# Surrogate-model predictions for materials that may not exist

According to ML-r2SCAN+rVV10 with HSE06 band edges, N on S's site in Ca2HfS4 (space group Cmmm) (in the growth that favours it most) (remark: further charges may be stable) has a defect formation energy E^f for a mid-gap Fermi level of 1.57 eV. According to ML-r2SCAN+rVV10, Rb2TiSe3 (space group C2/m) has an effective mass of holes of 1.53 m_e. According to ML-r2SCAN, Nb2CS (space group P63/mmc) has a predicted bandgap energy of 0.00 eV. At the ML-HSE06 level, the (10-1) surface of Ba2SrUO6 (space group P21/c) (from the bulk band edges) shows an E_vac − E_VBM of 6.18 eV. According to ML-r2SCAN, the (0001) BiSiBO5 surface (space group P31) has a surface formation energy of 0.86 J/m2. According to ML-r2SCAN, Ag3Al(HVO4)(VO4)(OH) (space group C2/m) has an effective mass of holes of 4.6 m_e. According to ML-r2SCAN, the (2 1 1) L12 Co3Pt surface has a workfunction of 4.68 eV. According to ML-r2SCAN+rVV10, monoclinic BiVO4(11-1) on orthorhombic Mg2SiO4(010) (remark: this method failed a lab check) has an ideal work of separation of 1.35 J/m2. According to an ML model of the study of a defect (r2SCAN+rVV10, against HSE06's band edges), Be at the Al position in CuAlS2 (space group P-4m2) (remark: further charges may be stable) has a formation energy of the defect with the Fermi level at mid-gap, under growth conditions that favour it of -0.44 eV. According to ML-r2SCAN, Y12GaFe6SiPdAu2 (space group C2/m) has a bulk modulus K of 70 GPa. At the ML-r2SCAN+rVV10 level, glassy Te-Na (7 at.% Na, balance Te) (remark: a learned potential made the glass) shows a mass density of 5.70 g/cm3. At the ML-r2SCAN+rVV10 level, amorphous Sb14Ge24Se62 (remark: a learned potential made the glass) shows an energy of formation ΔEf of -0.18 eV/atom. According to ML-r2SCAN, the (30-31) MoRh3 surface (space group P63/mmc) has a workfunction of 4.83 eV. According to ML-r2SCAN, the (1 1 0) Ba3Y9Si4O4 surface (space group Pc) has a surface formation energy of 0.76 J/m2. At the ML-r2SCAN level, the (2 1 1) MoCd surface (space group Pm-3m) shows a workfunction of 4.11 eV. At the ML-r2SCAN+rVV10 with HSE06 band edges level, P4/nmm SrHCl(001) on I-42d MgGeAs2(110), fit 2 shows a valence band step from MgGeAs2 to SrHCl of -2.02 eV. At the ML-r2SCAN level, K5Cd2Sn3Bi3P2 (space group P21/m) shows a bulk modulus K of 21.1 GPa. At the ML-r2SCAN level, the HfSiO4/HfZn interface (remark: a learned potential made the glass; this method failed a lab check) shows an effective metal work function of 3.99 eV. At the ML-RPBE level, the (0 0 1) Sc4RuAg2 surface (space group I4/mmm) shows a *CO adsorption energy ΔE from RPBE of -2.54 eV. According to ML-HSE06, amorphous Mg56Al44 oxynitride with 39% N (remark: a learned potential made the glass) has a predicted electronic gap counting tail states of 3.21 eV. At the ML-HSE06 with spin–orbit coupling level, GaP/Hg0.5Zn0.5S0.5Se0.5, (001) orientation, at the in-plane lattice constant of GaAs0.75P0.25 (remark: this method failed a lab check) shows a conduction band step from GaP to Hg0.5Zn0.5S0.5Se0.5 of -0.87 eV. At the ML-r2SCAN level, HfZr6Ge2 (space group P-1) shows a predicted bandgap energy of 0.00 eV. At the ML-r2SCAN level, NaAc2As3O8 (space group P-1) shows a bulk modulus K of 50.3 GPa. At the ML-r2SCAN level, HfTi3CN3 (space group R3m) shows a bulk modulus K of 278 GPa. According to ML-PBEsol, the (1 0 0) Tl2Cu2ZrTiTe6 surface (space group C2/m) has a workfunction of 3.81 eV. At the ML-RPBE level, the (1 0 0) NiPtAl2 surface (space group Pmc21) shows a *CO adsorption energy ΔE from RPBE of -1.17 eV. According to ML-PBEsol+U, on the structure from r2SCAN+rVV10, Ca2In3GaSbIr9S23 (space group Pnma) has an ε_inf of 12.5. According to ML-r2SCAN, Dy6Pb3Te4 (space group P63/mmc) (remark: 4f levels left out) has a predicted bandgap energy of 0.00 eV. According to ML-r2SCAN, CaRh3Zn2 (space group P6/mmm) has a shear modulus of elasticity of 55 GPa. According to ML-r2SCAN+rVV10, SnS (space group Fm-3m) (remark: without LO-TO splitting) has a maximum zone-center phonon frequency (no LO-TO splitting) of 127 cm⁻¹. According to ML-r2SCAN, NaTa3O8 (space group Ibam) has a static dielectric constant κ of 45.5. At the ML-r2SCAN+rVV10 level, the B-terminated MoB2(0001)–Cu(111) interface (remark: this method failed a lab check) shows an ideal work of separation of 3.34 J/m2.